Estimates, from a fitted model

Columns: ML-estimated bandgap [eV]; ML-estimated thermal conductivity [W/(m K)]; ML-estimated formation enthalpy [eV/atom]; ML-estimated modulus of rigidity [GPa]; ML-estimated bulk modulus B [GPa]
SrMgSnS4 | 2.64 1.19 -1.40 20 39.6
Na3Zn(FeO2)5 | 1.88 4.36 -1.79 44 118
Hg(LiS)2 | 2.63 1.77 -0.99 17 32.8
Cd2BV0.95P0.05O6 | 3.16 2.49 -2.08 36 101
Li8SiS6 | 4.06 2.79 -1.42 24 40.6
PAuClF2.7H0.3 | 3.72 0.74 -1.52 4.6 10.2
Rb3PO4 | 5.87 1.07 -2.48 14 36.6
YSbS2O | 1.32 2.10 -1.84 30 61